# Approximate values from a learned model

When Na(110) on Li3PO4(110) (lithiophosphate structure) is calculated with ML-r²SCAN+rVV10 (remark: this method failed a lab check), the work of interfacial separation per unit area is 0.25 J/m2. We ran ML-r²SCAN+rVV10 on the interface between Pb(111) and W2B(101) (CuAl2 type) (remark: this method failed a lab check) and found that its work of interfacial separation per unit area is 2.40 J/m2. When the interface between CuZn(110) and Sr-terminated SrHfO3(010) (orthorhombic perovskite type) is calculated with ML-r²SCAN+rVV10 (remark: this method failed a lab check), the work of interfacial separation per unit area is 0.90 J/m2. When the interface between Bi(0001) and N-terminated Ta2N(0001) (ε-Fe2N type) is calculated with ML-r²SCAN+rVV10 (remark: this method failed a lab check), the work of interfacial separation per unit area is 0.50 J/m2. We ran ML-r²SCAN+rVV10 on RuAl(110) on HfC(110) (rock salt structure) (remark: this method failed a lab check) and found that its work of interfacial separation per unit area is 4.42 J/m2. We ran ML-r²SCAN+rVV10 on the interface between Cu3Au(111) and HfSi(111) (FeB type) (remark: this method failed a lab check) and found that its work of interfacial separation per unit area is 2.87 J/m2. When the interface between Li(110) and Si-terminated Ti3SiC2(0001) (312 MAX type) is calculated with ML-r²SCAN+rVV10 (remark: this method failed a lab check), the work of interfacial separation per unit area is 2.45 J/m2. We ran ML-r²SCAN+rVV10 on the interface between Cr(110) and Ca-terminated CaZrO3(010) (orthorhombic perovskite type) (remark: this method failed a lab check) and found that its work of interfacial separation per unit area is 1.42 J/m2. We ran ML-r²SCAN+rVV10 on the interface between TiN(001) and N-terminated Ti3AlN(111) (antiperovskite type) (remark: this method failed a lab check) and found that its work of interfacial separation per unit area is 2.16 J/m2. We ran ML-r²SCAN+rVV10 on NiAl(110) on SrMoO4(112) (scheelite structure) (remark: this method failed a lab check) and found that its work of interfacial separation per unit area is 0.71 J/m2. When the interface between CuZn(110) and Si-terminated La2SiO5(010) (X1 oxyorthosilicate type) is calculated with ML-r²SCAN+rVV10 (remark: this method failed a lab check), the work of interfacial separation per unit area is 0.76 J/m2. When the interface between AgMg(110) and Ta2O5(111) (B-type pentoxide type) is calculated with ML-r²SCAN+rVV10 (remark: this method failed a lab check), the work of interfacial separation per unit area is 1.08 J/m2. We ran ML-r²SCAN+rVV10 on the interface between RuAl(110) and TeO2(100) (paratellurite type) (remark: this method failed a lab check) and found that its work of interfacial separation per unit area is 1.45 J/m2. We ran ML-r²SCAN+rVV10 on the interface between Ca(111) and LiF(001) (rock salt type) (remark: this method failed a lab check) and found that its work of interfacial separation per unit area is 0.19 J/m2. We ran ML-r²SCAN+rVV10 on Ga(010) on Ti-ended Ti5Si3(0001) (Mn5Si3 structure) (remark: this method failed a lab check) and found that its work of interfacial separation per unit area is 2.73 J/m2. We ran ML-r²SCAN+rVV10 on Cu3Au(111) on Mo-ended MoC(0001) (tungsten carbide structure) (remark: this method failed a lab check) and found that its work of interfacial separation per unit area is 3.79 J/m2. We ran ML-r²SCAN+rVV10 on the interface between Co(0001) and Ti2N(110) (anti-rutile type) (remark: this method failed a lab check) and found that its work of interfacial separation per unit area is 3.60 J/m2. We ran ML-r²SCAN+rVV10 on the interface between Ca(111) and CdF2(111) (fluorite type) (remark: this method failed a lab check) and found that its work of interfacial separation per unit area is 2.49 J/m2. When the interface between Cd(0001) and B2O3(01−11) (trigonal boria type) is calculated with ML-r²SCAN+rVV10 (remark: this method failed a lab check), the work of interfacial separation per unit area is 0.25 J/m2. When the interface between RuAl(110) and SrO-terminated SrTiO3(001) (cubic perovskite type) is calculated with ML-r²SCAN+rVV10 (remark: this method failed a lab check), the work of interfacial separation per unit area is 0.95 J/m2. We ran ML-r²SCAN+rVV10 on the interface between W(110) and PdCoO2(01−12) (delafossite type) (remark: this method failed a lab check) and found that its work of interfacial separation per unit area is 3.54 J/m2. When the interface between Fe(110) and MoO3(100) (molybdite type) is calculated with ML-r²SCAN+rVV10 (remark: this method failed a lab check), the work of interfacial separation per unit area is 1.94 J/m2. We ran ML-r²SCAN+rVV10 on Tl(0001) on N-ended MoN(11−20) (δ-MoN structure) (remark: this method failed a lab check) and found that its work of interfacial separation per unit area is 0.73 J/m2. When the interface between Ni(111) and Pd2Si(11−21) (Fe2P type) is calculated with ML-r²SCAN+rVV10 (remark: this method failed a lab check), the work of interfacial separation per unit area is 3.62 J/m2. We ran ML-r²SCAN+rVV10 on the interface between Pt(111) and TiSi-terminated Ti5Si3(10−11) (Mn5Si3 type) (remark: this method failed a lab check) and found that its work of interfacial separation per unit area is 5.05 J/m2. We ran ML-r²SCAN+rVV10 on the interface between Na(110) and Hf-terminated SrHfO3(010) (orthorhombic perovskite type) (remark: this method failed a lab check) and found that its work of interfacial separation per unit area is 0.81 J/m2. We ran ML-r²SCAN+rVV10 on the interface between CuZn(110) and SnO2(100) (rutile type) (remark: this method failed a lab check) and found that its work of interfacial separation per unit area is 1.32 J/m2. When the interface between Sb(0001) and ZnO(11−20) (wurtzite type) is calculated with ML-r²SCAN+rVV10 (remark: this method failed a lab check), the work of interfacial separation per unit area is 0.56 J/m2. We ran ML-r²SCAN+rVV10 on the interface between Ir(111) and WSi-terminated W5Si3(110) (W5Si3 type) (remark: this method failed a lab check) and found that its work of interfacial separation per unit area is 5.49 J/m2. We ran ML-r²SCAN+rVV10 on CuPd(110) on NaTaO3(120) (orthorhombic perovskite structure) (remark: this method failed a lab check) and found that its work of interfacial separation per unit area is 0.82 J/m2. When the interface between Au(001) and Pd2Si(11−21) (Fe2P type) is calculated with ML-r²SCAN+rVV10 (remark: this method failed a lab check), the work of interfacial separation per unit area is 2.60 J/m2. We ran ML-r²SCAN+rVV10 on the interface between CuZn(110) and PtCoO2(11−20) (delafossite type) (remark: this method failed a lab check) and found that its work of interfacial separation per unit area is 2.31 J/m2.